Throughout this document, values are a machine-learned model's estimates of what the named functional would produce, not calculations or measurements. Some random noise has been added.

In the case of an empty Al lattice site next to Ga occupying one Al site in LaAlO3 (R-3c) (remark: all defects neutral), the binding energy from ML-HSE06 is -0.10 eV.
Within ML-HSE06, the pair stabilization energy (energy saved by combining two neutral defects into a neutral complex) for the Ta interstitial and a single P atom replacing Zn in adjacent positions in the ZnSe (F-43m) lattice comes to 4.33 eV.
The ML-HSE06 value of the defect-defect binding energy for a defect pair in C (Fd-3m) with the B-on-C substitution next to Hf on a host lattice site (remark: all defects neutral) is 1.86 eV.
For a system consisting of the 1NN complex of a single As atom replacing Se with substitutional Fe on the Zn site in ZnSe (F-43m), the ML-HSE06 neutral-pair binding energy is about 2.73 eV.
The value we adopt for the ML-HSE06 pair binding strength (energy by which the neutral pair lies below its separate neutral constituents) of the defect formed when a vacant N site captures interstitial Ni in cubic BN is 8.7 eV.
For the neutral binding energy (referenced to the two isolated neutral defects, positive if pairing is favoured) of fluorite CeO2 containing the Te_O substitutional defect and the Ce monovacancy as nearest neighbours, ML-HSE06 yields about 6.83 eV.
The table lists the ML-HSE06 pair binding energy (energy of the isolated neutral defects minus that of the neutral pair) for the nearest-neighbour configuration of the Pd interstitial and Zr occupying one N site in Si2N2O (Cmc21) as about 4.4 eV.
We report the ML-HSE06 defect-defect binding energy for the nearest-neighbour pair of the Ni interstitial and one Zn atom in place of a host Ce atom in fluorite CeO2 (remark: all defects neutral) as about 5.4 eV.
